Formula	Symmetry	System	Functional	Adsorption energy of Cl by RPBE [eV]
monoclinic RbBa2ReO6	P21/c	(110) slab	ML-RPBE	-0.61